Surrogate-model predictions

Formula, Theory, Work of separation [J/m2]
TiH2(101) [I4/mmm]/Zr(10-11) [P63/mmc] stack, ML-predicted r2SCAN+rVV10, 2.84